Estimates for ideal, clean interfaces

[ML-estimated r2SCAN+rVV10] Fe(110)–BaF2(111) (fluorite structure) interface (remark: this method failed a lab check: a work of adhesion's change between two substrates): work of separation = 0.71 J/m²